Surrogate-model predictions

ML-predicted HSE06 gives N_O bound to a nearest-neighbour O vacancy, q = +3 in In2O3 (Ia-3) (bixbyite) a hopping barrier for long-range diffusion of 1.44 eV.

surrogate r2SCAN predicts that S atom at an interstitial site in charge state 0 in YF3 (Pnma) (orthorhombic) has a migration barrier of 0.65 eV.

surrogate HSE06 gives Ta_int, q = +2 in zinc-blende ZnTe an activation energy for migration of 1.55 eV.

surrogate HSE06 hybrid DFT predicts that diffusion of interstitial vanadium in garnet Y3Al5O12 (charge state +3) has a migration barrier of 1.12 eV.

ML-estimated r2SCAN gives I_O with a neighbouring V_O in the +1 charge state in Y2O3 (bixbyite) a long-range migration barrier of 2.51 eV.

surrogate r2SCAN gives Ge_Si + V_Si complex in NiSi2 (fluorite-type) a migration barrier of 1.61 eV.

ML-estimated r2SCAN gives diffusing As interstitials in charge state +1 in CaF2 (Fm-3m) (fluorite-type) an activation energy for migration of 1.21 eV.

ML-predicted r2SCAN gives C_N–V_N pair [+2] in Si2N2O (Cmc21) (orthorhombic) a migration barrier of 3.91 eV.

ML-r2SCAN gives the Fe interstitial in charge state +3 in TiO2 (P42/mnm) (rutile) a migration enthalpy of 1.3 eV.

ML-HSE06 gives B(i) carrying total charge -1 in monoclinic HfO2 a rate-limiting migration barrier of 1.97 eV.

ML-predicted HSE06 predicts that vacancy-assisted In on Zn sites (with V_Zn) in charge state -1 in ZnO (wurtzite) has a migration enthalpy of 1.22 eV.

ML-HSE06 predicts that mobile interstitial Cu, q = +2 in zinc-blende BAs has a migration energy of 1.36 eV.

ML-estimated r2SCAN predicts that N_O with a neighbouring V_O, q = +1 in tetragonal ZrO2 has a migration barrier of 1.76 eV.

surrogate r2SCAN predicts that the +3 state of the N_C-V_C pair in SiC (3C) has a migration energy of 4.76 eV.

ML-estimated r2SCAN predicts that interstitial W atoms, q = +6 in α-Al2O3 has a diffusion barrier of 4.24 eV.

ML-estimated r2SCAN predicts that the +2 state of Cu atom at an interstitial site in GaN (P63mc) (wurtzite) has a migration energy of 1.08 eV.

surrogate r2SCAN predicts that the interstitial B atom in the +1 charge state in hafnon, HfSiO4 has a migration barrier of 1.1 eV.

ML-estimated r2SCAN gives Nb migration by the interstitial mechanism in AlAs (F-43m) (zinc-blende, charge +3) a migration barrier of 1.74 eV.

ML-r2SCAN gives N_W with a neighbouring V_W in W (bcc) an activation energy for migration of 1.89 eV.

ML-estimated r2SCAN gives Fe atom at an interstitial site, q = +3 in AlN (wurtzite) a kinetic barrier to long-range diffusion of 2.08 eV.

ML-r2SCAN gives Ba migration by the interstitial mechanism in Ga2O3 (C2/m) (β-phase, charge +2) a kinetic barrier to long-range diffusion of 1.07 eV.

ML-r2SCAN gives O atom at an interstitial site [-2] in Ge (diamond-cubic) a migration enthalpy of 1.37 eV.

ML-predicted HSE06 gives Mn on interstitial sites, q = +1 in In0.5Ga0.5As, with In and Ga in alternate (001) planes (the real alloy is mostly random) a migration barrier of 0.37 eV.

surrogate r2SCAN predicts that Y on interstitial sites in the +1 charge state in SiGe (F-43m) (ordered zinc-blende) has a rate-limiting migration barrier of 1.79 eV.